Learned estimates of DFT results for possibly hypothetical materials (not calculations):

Compound & Symmetry & System & Functional & Remark & Result \\
\hline
1L InSe/V(110) interface & - & - & ML-r²SCAN+rVV10 with HSE06 band edges & this method failed a lab check & n-type barrier height 0.95 eV \\
La$_{0.5}$Y$_{0.5}$Al$_{0.5}$In$_{0.5}$O$_3$/LaAl$_x$Sc$_{1-x}$O$_3$ (x = 0.25) heterostructure, coherently strained to (001)-oriented K$_{0.5}$Ag$_{0.5}$TaO$_3$ & - & - & an ML model of a dielectric-dependent hybrid + SOC & this method failed a lab check & CBO (LaAl$_{0.25}$Sc$_{0.75}$O$_3$ − La$_{0.5}$Y$_{0.5}$Al$_{0.5}$In$_{0.5}$O$_3$) 0.19 eV \\
monoclinic Ca$_3$Mg$_7$Rh$_4$ & C2/m, #12 & - & ML-r2SCAN & - & ρ(300 K) 20.5 micro-ohm cm \\
glassy Mg$_{0.52}$Y$_{0.35}$Ge$_{0.13}$O$_{1.305}$ & - & - & ML-r2SCAN & a learned potential made the glass & predicted bandgap with tail states 3.73 eV \\
rhombohedral CuAl$_2$PS$_2$ & R3, #146 & - & ML-r2SCAN & - & modulus of rigidity 41.0 GPa \\
monoclinic Sr$_2$Y$_5$MnSe$_5$S$_6$ & Pm, #6 & - & ML-r2SCAN & - & isotopically pure average lattice thermal conductivity at 300 K (r2SCAN, BTE) 1.35 W/(m K) \\
InAlP$_2$(001)/Ir$_2$Si interface & - & - & ML-r²SCAN with HSE06 band edges & this method failed a lab check & n-type barrier height 1.14 eV \\
monoclinic Ba$_3$GaN & C2/m, #12 & neutral N vacancy, nitrogen chemical potential at its upper limit & ML-r²SCAN+rVV10 & - & defect formation enthalpy ΔH$_f$ 1.54 eV \\